Estimates, from a fitted model

Table. ML-estimated E_g [electronvolts].
RbAg₂TeS₆ = 2.05
Sr2B6H4O13 = 6.71
Nd₁.₄La₀.₆O₃ = 4.87
Nd₂Hf₂O₆.₆₈Se₀.₃₂ = 4.07
Sn0.97In0.03Se2 = 1.15
RbHgAs0.85Sb0.15 = 0.21
Zn4.8GaSn0.2O7 = 3.09
hexagonal BrHg₃S₄Sb (#186) = 2.29